Machine-learning estimates, not calculations

* carbon [#227], Cl substitutional next to an interstitial Mn atom: ML-HSE binding energy (positive if they attract) (Cl_C(-1) + Mn_i(0) → Cl_C–Mn_i(-1)) 5.16 eV
* disilicon dinitride oxide [#36], substitutional Ge impurity at the Si site next to a substitutional P impurity at the Si site: ML-estimated HSE binding energy (positive if they attract) (Fermi level at mid-gap) 0.12 eV
* m-hafnia, substitutional Na impurity at the Hf site next to a substitutional W impurity at the Hf site: ML-estimated HSE (remark: shallow levels aren't counted) transition level above valence band (-2/-3) 4.28 eV
* IGZO [#10], substitutional Li impurity at the Ga site next to an interstitial H atom, ordered alloy structure: ML-predicted HSE (remark: shallow levels aren't counted) transition level below conduction band (0/-1) 2.25 eV
* zircon-type ZrSiO4, substitutional W impurity at the Si site next to an interstitial Cu atom: surrogate HSE binding energy (positive if they attract) (Fermi level at mid-gap) -0.11 eV
* silicon, P substitutional next to interstitial Si: ML-estimated HSE binding energy (positive if they attract) (P_Si(+1) + Si_i(+2) → P_Si–Si_i(+3)) -0.72 eV
* β-silicon nitride, Sn_i migration, q=+1: ML-estimated r²SCAN migration barrier 0.16 eV
* α-quartz silica [#154], substitutional Hf impurity at the Si site next to an interstitial N atom: estimated HSE (remark: shallow levels aren't counted) transition level above valence band (+2/+1) 0.78 eV
* indium phosphide, substitutional Ga impurity at the In site next to a substitutional Si impurity at the In site: surrogate HSE binding energy (positive if they attract) (Ga_In(0) + Si_In(+1) → Ga_In–Si_In(+1)) -0.04 eV
* HZO [#7], substitutional As impurity at the O site next to a substitutional Sc impurity at the Hf site, ordered alloy structure: surrogate HSE binding energy (positive if they attract) (between neutral defects) 2.39 eV
* rutile GeO2 [P42/mnm], Sb on Ge's site next to Zr on Ge's site: ML-HSE binding energy (positive if they attract) (Fermi level at the conduction band's bottom) 0.05 eV
* zircon-type hafnium silicate, substitutional C impurity at the O site next to a substitutional Mg impurity at the Si site: estimated HSE (remark: shallow levels aren't counted) transition level above valence band (+3/+2) 2.41 eV
* gallium nitride, substitutional As impurity at the N site next to a Ga-on-N antisite: ML-predicted HSE binding energy (positive if they attract) (As_N(0) + Ga_N(+4) → As_N–Ga_N(+4)) 0.79 eV
* In2O3 [Ia-3], Ni migration by the interstitial mechanism, bixbyite, charge +1: estimated HSE migration barrier 0.63 eV
* zinc oxide, substitutional Y impurity at the Zn site next to interstitial Zn: estimated HSE binding energy (positive if they attract) (Y_Zn(+1) + Zn_i(+2) + 2 e⁻ → Y_Zn–Zn_i(+1)) -0.24 eV
* β-Ga2O3 [C2/m], C on O's site next to Ge on Ga's site: ML-HSE binding energy (positive if they attract) (C_O(-2) + Ge_Ga(+1) → C_O–Ge_Ga(-1)) 1.61 eV
* monoclinic zirconium dioxide [#14], substitutional Sc impurity at the Zr site next to an interstitial N atom: ML-predicted HSE (remark: shallow levels aren't counted) transition level above valence band (+1/0) 2.25 eV
* zinc telluride, diffusion of the Ge_Zn-V_Zn complex, q=0: ML-predicted r²SCAN migration barrier 1.7 eV
* germanium, As substitutional next to a Zn substitutional: ML-predicted HSE binding energy (positive if they attract) (As_Ge(+1) + Zn_Ge(-2) → As_Ge–Zn_Ge(-1)) 0.87 eV
* h-BN [P63/mmc], interstitial Be next to interstitial H: ML-HSE binding energy (positive if they attract) (between neutral defects) 2.97 eV
* gallium phosphide, substitutional Fe impurity at the Ga site next to an interstitial Cl atom: ML-HSE (remark: shallow levels aren't counted) transition level above valence band (0/-1) 1.48 eV
* wurtzite beryllium oxide, substitutional Zr impurity at the Be site next to an interstitial H atom: ML-HSE (remark: shallow levels aren't counted) transition level above valence band (+3/+1) 3.05 eV
* anatase titanium dioxide [#141], substitutional Mn impurity at the Ti site next to a substitutional Zn impurity at the Ti site: estimated HSE (remark: shallow levels aren't counted) transition level above valence band (+1/0) 1.17 eV
* alpha-SnO [P4/nmm], As on O's site next to Si on Sn's site: surrogate HSE (remark: shallow levels aren't counted) transition level above valence band (0/-1) 0.31 eV
* rutile tin dioxide [#136], substitutional P impurity at the Sn site next to a substitutional Zn impurity at the Sn site: ML-predicted HSE (remark: shallow levels aren't counted) transition level above valence band (+1/0) 0.68 eV
* wurtzite AlN [P63mc], C on N's site next to Cd on Al's site: ML-estimated HSE binding energy (positive if they attract) (between neutral defects) 1.16 eV
* SiC [F-43m], Co migration by the interstitial mechanism, 3C, charge 0: ML-predicted HSE migration barrier 1.88 eV
* fluorite-type nickel disilicide, diffusion of the C_Ni-V_Ni complex: ML-r²SCAN migration barrier 2.76 eV
* 2H-tungsten diselenide, substitutional Ca impurity at the W site next to a substitutional Mg impurity at the W site: ML-estimated HSE binding energy (positive if they attract) (Ca_W(-1) + Mg_W(-1) → Ca_W–Mg_W(-2)) 0.96 eV
* hexagonal La2O3 [P-3m1], Ca on La's site next to interstitial Cr: ML-estimated HSE (remark: shallow levels aren't counted) transition level above valence band (0/-1) 3.91 eV
* zinc-blende GaAs [F-43m], interstitial N next to interstitial O: ML-predicted HSE binding energy (positive if they attract) (N_i(-1) + O_i(0) → N_i–O_i(-1)) 0.64 eV
* gallium antimonide, substitutional P impurity at the Ga site next to an interstitial H atom: ML-estimated HSE (remark: shallow levels aren't counted) transition level above valence band (+1/-1) 0.72 eV